Surrogate-model predictions

Calculations on Fm-3m Ag(111) on Cmcm HfSi2(001) with ML-predicted r2SCAN+rVV10 yield an ideal work of separation of 2.1 J m⁻².
Calculations on the trigonal CaMg$_{2}$As$_{2}$(0001)/rhombohedral MgAl$_{2}$Se$_{4}$(0001) interface with ML-predicted r2SCAN+rVV10 yield an ideal work of separation of 0.3 J m⁻².
Calculations on a film of Co(0001) on Mo-terminated Mo$_{2}$B(001) with ML-predicted r2SCAN+rVV10 (remark: this method has passed no lab check, and failed one on pairs that react) yield an ideal work of separation of 5 J m⁻².
Calculations on the rhombohedral NiS(11-20)/orthorhombic BiNbO$_{4}$(010) interface with ML-predicted r2SCAN+rVV10 (remark: this method failed a lab check: work of separation) yield an ideal work of separation of 0.4 J m⁻².
With ML-predicted r2SCAN+rVV10, we obtain for Fm-3m Al(111) on P63/mmc YSF(0001) (remark: this method failed a lab check: work of separation) an ideal work of separation of 0.6 J m⁻².
Calculations on the A15 W(111)/fcc Cu(110) interface with ML-predicted r2SCAN+rVV10 yield an ideal work of separation of 4.8 J m⁻².
Calculations on the A15 W(100)/monoclinic Nb$_{2}$Se(001) interface with ML-predicted r2SCAN+rVV10 yield an ideal work of separation of 2.8 J m⁻².
Calculations on Fm-3m VN(100) on C2/m CuAl(10-1) with ML-predicted r2SCAN+rVV10 yield an ideal work of separation of 1.4 J m⁻².
Calculations on the tetragonal Ta$_{2}$B(101)/hexagonal Hf(10-11) interface with ML-predicted r2SCAN+rVV10 yield an ideal work of separation of 4.3 J m⁻².
Calculations on a film of Ag(001) on ReO$_{3}$(110) with ML-predicted r2SCAN+rVV10 (remark: this method has passed no lab check, and failed one on pairs that react) yield an ideal work of separation of 0.8 J m⁻².
Calculations on a film of Ga(010) on Na$_{2}$O(110) with ML-predicted r2SCAN+rVV10 (remark: this method failed a lab check: a work of adhesion's change between two substrates) yield an ideal work of separation of 1.2 J m⁻².
Calculations on the orthorhombic Rb$_{2}$PtS$_{2}$(011)/orthorhombic CuSbS$_{2}$(001) interface with ML-predicted r2SCAN+rVV10 yield an ideal work of separation of 0.5 J m⁻².
Calculations on the rhombohedral Bi(0001)/cubic PbTe(111) interface with ML-predicted r2SCAN+rVV10 (remark: this method failed a lab check: work of separation) yield an ideal work of separation of 0.4 J m⁻².
Calculations on the C49 ZrSi$_{2}$(001)/cubic BeSe(110) interface with ML-predicted r2SCAN+rVV10 (remark: this method failed a lab check: work of separation) yield an ideal work of separation of 0.6 J m⁻².
Calculations on the tetragonal Pt$_{2}$Si(112)/tetragonal AgAlSe$_{2}$(101) interface with ML-predicted r2SCAN+rVV10 (remark: this method failed a lab check: work of separation) yield an ideal work of separation of 1.3 J m⁻².
With ML-predicted r2SCAN+rVV10, we obtain for Pm-3m ZrRu(100) on P63/mmc Os(0001) an ideal work of separation of 4.8 J m⁻².
With ML-predicted r2SCAN+rVV10, we obtain for the hexagonal Hf(10-11)/cubic NaCl(100) interface (remark: this method failed a lab check: work of separation) an ideal work of separation of 0.5 J m⁻².
With ML-predicted r2SCAN+rVV10, we obtain for the CaCu5-type ThIr$_{5}$(10-10)/orthorhombic FeAl$_{6}$(111) interface an ideal work of separation of 4.3 J m⁻².
With ML-predicted r2SCAN+rVV10, we obtain for P63/mmc Lu(10-10) on Pna21 ZnGeN2(010) (remark: this method failed a lab check: work of separation) an ideal work of separation of 3.5 J m⁻².
Calculations on Ir(111) on HfSi2(111) (C49 structure) with ML-predicted r2SCAN+rVV10 (remark: this method has passed no lab check, and failed one on pairs that react) yield an ideal work of separation of 4.5 J m⁻².
With ML-predicted r2SCAN+rVV10, we obtain for the rhombohedral NaInS$_{2}$(10-14)/orthorhombic LaScO$_{3}$(100) interface an ideal work of separation of 0.9 J m⁻².
Calculations on the orthorhombic Mo$_{2}$C(101)/cubic LiCl(100) interface with ML-predicted r2SCAN+rVV10 (remark: this method failed a lab check: work of separation) yield an ideal work of separation of 0.9 J m⁻².
Calculations on the tetragonal TaO$_{2}$(100)/monoclinic NbAs$_{2}$(10-1) interface with ML-predicted r2SCAN+rVV10 yield an ideal work of separation of 0.7 J m⁻².
Calculations on the cubic TiW(100) [bcc (100)]/cubic ZnS(110) interface with ML-predicted r2SCAN+rVV10 (remark: this method failed a lab check: work of separation) yield an ideal work of separation of 2.1 J m⁻².